KHgCoCl₅ in C2/c was studied in ML-r2SCAN+U+rVV10 (remark: without LO-TO splitting), where its ω_max(Γ) equals 321 1/cm. Within ML-r2SCAN meta-GGA, K5NaIn2Ag4F16 in Pnma (remark: without LO-TO splitting) is found to have an ω_max(Γ) of 499 1/cm. Sr3Ga8Ti3O20 in P-1 was studied in ML-r2SCAN+U (remark: without LO-TO splitting), where its ω_max(Γ) equals 791 1/cm. Within ML-r2SCAN+U, La₂IrTa₃O₁₂ in P2₁ (remark: without LO-TO splitting) is found to have an ω_max(Γ) of 883 1/cm. MgCuNiO₃ in P3m1 was studied in ML-HSE06 hybrid DFT (remark: without LO-TO splitting), where its ω_max(Γ) equals 614 1/cm. Hf₄PtAg in P4/mmm was studied in ML-r2SCAN meta-GGA (remark: without LO-TO splitting), where its ω_max(Γ) equals 197 1/cm. B₂OS₂ in I4₁md was studied in ML-r2SCAN meta-GGA (remark: without LO-TO splitting), where its ω_max(Γ) equals 1234 1/cm. Sc4Ga6Sb3P3S6 in R32 was studied in ML-r2SCAN meta-GGA (remark: without LO-TO splitting), where its ω_max(Γ) equals 400 1/cm. HfTiPt₂O₆ in R3̄ was studied in ML-r2SCAN+U (remark: without LO-TO splitting), where its ω_max(Γ) equals 738 1/cm. ZnSc₃LuGa₄SnO₁₅ in C2/m was studied in ML-r2SCAN meta-GGA (remark: without LO-TO splitting), where its ω_max(Γ) equals 754 1/cm. Within ML-r2SCAN meta-GGA, Li₅NI₂ in Immm (remark: without LO-TO splitting) is found to have an ω_max(Γ) of 665 1/cm. Zr₃Pb₂B₄ in P6̄m2 was studied in ML-r2SCAN meta-GGA (remark: without LO-TO splitting), where its ω_max(Γ) equals 794 1/cm. Within ML-r2SCAN meta-GGA, YB₂ in P6/mmm (remark: without LO-TO splitting) is found to have an ω_max(Γ) of 651 1/cm. Within ML-r2SCAN meta-GGA, TcSi₂₄O₄₇ in P1 (remark: without LO-TO splitting) is found to have an ω_max(Γ) of 1259 1/cm. Na₈OBr₃Cl₃ in R3̄m was studied in ML-r2SCAN meta-GGA (remark: without LO-TO splitting), where its ω_max(Γ) equals 345 1/cm. Pr₂Te₄O₁₁ in C2/c was studied in ML-r2SCAN meta-GGA (remark: without LO-TO splitting), where its ω_max(Γ) equals 789 1/cm.